## K<sub>0.5</sub>Na<sub>0.5</sub>Ta<sub>0.25</sub>Nb<sub>0.75</sub>O<sub>3</sub>/K<sub>0.5</sub>Ag<sub>0.5</sub>Ta<sub>0.25</sub>Sb<sub>0.75</sub>O<sub>3</sub> interface grown on BaTiO<sub>3</sub>(001)
an ML model of a dielectric-dependent hybrid + SOC results
remark: this method failed a lab check
hole barrier from K<sub>0.5</sub>Na<sub>0.5</sub>Ta<sub>0.25</sub>Nb<sub>0.75</sub>O<sub>3</sub> into K<sub>0.5</sub>Ag<sub>0.5</sub>Ta<sub>0.25</sub>Sb<sub>0.75</sub>O<sub>3</sub>: -0.03 eV

## β-Ga<sub>1.75</sub>In<sub>0.25</sub>O<sub>3</sub>/β-Ga<sub>1.25</sub>Al<sub>0.75</sub>O<sub>3</sub> interface grown on β-In<sub>0.25</sub>Ga<sub>1.75</sub>O<sub>3</sub>(−201)
an ML model of a dielectric-dependent hybrid + SOC results
remark: this method failed a lab check
hole barrier from β-In<sub>0.25</sub>Ga<sub>1.75</sub>O<sub>3</sub> into β-Al<sub>0.75</sub>Ga<sub>1.25</sub>O<sub>3</sub>: 0.14 eV

## PbTiO<sub>3</sub>/Pb<sub>0.5</sub>Ba<sub>0.5</sub>TiO<sub>3</sub> interface grown on BaHf<sub>0.25</sub>Ti<sub>0.75</sub>O<sub>3</sub>(001)
an ML model of a dielectric-dependent hybrid + SOC results
remark: this method failed a lab check
hole barrier from PbTiO<sub>3</sub> into Ba<sub>0.5</sub>Pb<sub>0.5</sub>TiO<sub>3</sub>: 0.26 eV

## SrZrO<sub>3</sub>/Ca<sub>0.5</sub>Ba<sub>0.5</sub>GeO<sub>3</sub> interface grown on LaYO<sub>3</sub>(001)
an ML model of a dielectric-dependent hybrid + SOC results
remark: this method failed a lab check
hole barrier from SrZrO<sub>3</sub> into Ba<sub>0.5</sub>Ca<sub>0.5</sub>GeO<sub>3</sub>: -0.67 eV

## Ba<sub>0.5</sub>Ca<sub>0.5</sub>Hf<sub>0.25</sub>Ti<sub>0.75</sub>O<sub>3</sub>/KTaO<sub>3</sub> interface grown on SrTiO<sub>3</sub>(001)
an ML model of a dielectric-dependent hybrid + SOC results
remark: this method failed a lab check
hole barrier from Ba<sub>0.5</sub>Ca<sub>0.5</sub>Hf<sub>0.25</sub>Ti<sub>0.75</sub>O<sub>3</sub> into KTaO<sub>3</sub>: 0.27 eV

## AgNb<sub>0.25</sub>Ta<sub>0.75</sub>O<sub>3</sub>/Ag<sub>0.5</sub>K<sub>0.5</sub>TaO<sub>3</sub> interface grown on SrTiO<sub>3</sub>(001)
an ML model of a dielectric-dependent hybrid + SOC results
remark: this method failed a lab check
hole barrier from AgTa<sub>0.75</sub>Nb<sub>0.25</sub>O<sub>3</sub> into K<sub>0.5</sub>Ag<sub>0.5</sub>TaO<sub>3</sub>: 0.44 eV

## LaScO<sub>3</sub>/LaSc<sub>0.25</sub>Ga<sub>0.75</sub>O<sub>3</sub> interface grown on NdGaO<sub>3</sub>(001)
an ML model of a dielectric-dependent hybrid + SOC results
remark: this method failed a lab check
hole barrier from LaScO<sub>3</sub> into LaGa<sub>0.75</sub>Sc<sub>0.25</sub>O<sub>3</sub>: 0.14 eV

## β-Ga<sub>2</sub>O<sub>3</sub>/β-In<sub>0.5</sub>Al<sub>0.5</sub>GaO<sub>3</sub> interface grown on β-Ga<sub>2</sub>O<sub>3</sub>(−201)
an ML model of a dielectric-dependent hybrid + SOC results
remark: this method failed a lab check
hole barrier from β-Ga<sub>2</sub>O<sub>3</sub> into β-Al<sub>0.5</sub>In<sub>0.5</sub>GaO<sub>3</sub>: -0.41 eV